Machine-learning estimates, not calculations

ML-estimated r2SCAN+rVV10 gives bcc Cs(100) on top of rock-salt LiF(100) (remark: this method failed a lab check: work of separation) a W_sep of 0.22 J m-2. ML-estimated r2SCAN+rVV10 predicts that fcc Pb(111) on top of tetragonal YSi2(101) has a W_sep of 1.35 J m-2. ML-estimated r2SCAN+rVV10 predicts that tetragonal Sn(100) on top of oP10-CrB4(101) has a W_sep of 1.76 J m-2. ML-estimated r2SCAN+rVV10 gives hexagonal Re(10-10) on top of fcc Ag(110) a W_sep of 2.99 J m-2. ML-estimated r2SCAN+rVV10 predicts that C2/m As2Te3(001) on Fm-3m MnSe(100) has a W_sep of 0.51 J m-2. ML-estimated r2SCAN+rVV10 predicts that tetragonal Ta3B2(100) on top of cubic TiW(100) [bcc (100)] has a W_sep of 5.64 J m-2. ML-estimated r2SCAN+rVV10 gives trigonal Pd3P2S8(0001) on top of trigonal MgAl2C2(0001) a W_sep of 0.43 J m-2. ML-estimated r2SCAN+rVV10 gives Im-3m Mo(100) on P63mc BeO(10-10) (remark: this method failed a lab check: work of separation) a W_sep of 1.37 J m-2. ML-estimated r2SCAN+rVV10 gives Ibam V6Si5(110) on P-3m1 CaMg2Sb2(10-11) (remark: this method failed a lab check: work of separation) a W_sep of 1.41 J m-2. ML-estimated r2SCAN+rVV10 predicts that Pm-3n Nb3Sn(110) on P2/c Lu2WO6(001) (remark: this method failed a lab check: work of separation) has a W_sep of 3.22 J m-2. ML-estimated r2SCAN+rVV10 gives P63/mmc BaAgSb(10-10) on P-3m1 PtS2(0001) a W_sep of 0.78 J m-2. ML-estimated r2SCAN+rVV10 predicts that Fm-3m PtSn2(110) on Fddd Sc2Se3(001) (remark: this method failed a lab check: work of separation) has a W_sep of 0.61 J m-2.